Estimates for ideal, clean interfaces

Within ML-estimated r2SCAN+rVV10, a film of Ti (10-10) on IrO2 (101) is found to have an interfacial work of separation of 7.1 J m-2.

a film of InGaAs2 (001) [zincblende (100)] on cubic CuI (110) was studied in ML-estimated r2SCAN+rVV10, where its interfacial work of separation equals 0.38 J m-2.

a film of Rb2PtCl6 (111) on Pb3O4 (110) was studied in ML-estimated r2SCAN+rVV10, where its interfacial work of separation equals 0.32 J m-2.

Within ML-estimated r2SCAN+rVV10, P63/mmc Zr(0001) on P4/mmm MnPt(001) is found to have an interfacial work of separation of 4.16 J m-2.

Within ML-estimated r2SCAN+rVV10, a film of Nb5Se4 (110) on RbBr (100) (remark: this method failed a lab check: work of separation) is found to have an interfacial work of separation of 0.34 J m-2.

Within ML-estimated r2SCAN+rVV10, P42/mnm RuO2(100) on P6/mmm VB2(10-12) is found to have an interfacial work of separation of 3.7 J m-2.

Within ML-estimated r2SCAN+rVV10, a film of Nb2B3 (010) on AgGaTe2 (101) (remark: this method failed a lab check: work of separation) is found to have an interfacial work of separation of 2.4 J m-2.

a film of Rh (110) on Ni2Si (101) was studied in ML-estimated r2SCAN+rVV10, where its interfacial work of separation equals 4.57 J m-2.

Within ML-estimated r2SCAN+rVV10, a film of ThGe (100) on LaNi2 (111) is found to have an interfacial work of separation of 1.99 J m-2.

Within ML-estimated r2SCAN+rVV10, a film of NdPt2 (100) on Sr2TiO4 (001) (remark: this method failed a lab check: work of separation) is found to have an interfacial work of separation of 1.65 J m-2.

a film of wurtzite CuI (10-10) on InP (111)A was studied in ML-estimated r2SCAN+rVV10, where its interfacial work of separation equals 0.59 J m-2.

the Cu3Au (111)–CaTiO3 (001) (orthorhombic perovskite type) interface was studied in ML-estimated r2SCAN+rVV10 (remark: this method failed a lab check: a work of adhesion's change between two substrates), where its interfacial work of separation equals 0.88 J m-2.